Within ML-r2SCAN, Cd6GaBi2 (space group I4mm) is found to have a plasma frequency of 5.2 eV.

FeRh₄Al₅ intermetallic (space group P4/mmm) was studied in ML-r2SCAN, where its plasma frequency equals 3.6 eV.

Within ML-r2SCAN, CaLa₂Ag₃ intermetallic (space group P222₁) is found to have a plasma frequency of 2.8 eV.

Gd₅Ge₂Sb (space group I4/mcm) was studied in ML-r2SCAN, where its plasma frequency equals 1.8 eV.

Within ML-r2SCAN, Gd₂ZnCo₉Sn₄ intermetallic (space group Amm2) is found to have a plasma frequency of 2.1 eV.

Within ML-r2SCAN, Ba3In2GeSi (space group Imm2) is found to have a plasma frequency of 2.0 eV.

BaAg₂BiAs (barium silver bismuth arsenide) (space group P4/nmm) was studied in ML-r²SCAN+rVV10, where its plasma frequency equals 4.4 eV.

Within ML-r2SCAN, LaRu₃Rh₂ intermetallic (space group Cmmm) is found to have a ħω_p (r²SCAN) of 4.8 eV.

Within ML-r2SCAN, PaAu₃ intermetallic (space group Fm3̄m) is found to have a plasma frequency of 4.4 eV.

La₂Nb₂Sn₅Ru₅Au₆ (space group F4̄3m) was studied in ML-r2SCAN, where its plasma frequency equals 1.6 eV.

Within ML-r2SCAN, Ag₄ZnPd₂ intermetallic (space group Immm) is found to have a plasma frequency of 6.4 eV.

Within ML-r²SCAN+rVV10, Ti₃GdO (titanium gadolinium oxide) (space group Pm3̄m) is found to have a plasma frequency of 3.3 eV.

CaRh₄Ga₂ intermetallic (space group Cm) was studied in ML-r2SCAN, where its plasma frequency equals 3.0 eV.

Mg₃Ga₁₄Cu₉Si₇ (magnesium gallium copper silicide) (space group P2₁) was studied in ML-r2SCAN, where its plasma frequency equals 3.4 eV.

Within ML-r2SCAN, BPt₅Co₆ (space group Immm) is found to have a plasma frequency of 4.4 eV.

LaCo₂SbAs (space group P4/nmm) was studied in ML-r2SCAN, where its plasma frequency equals 3.2 eV.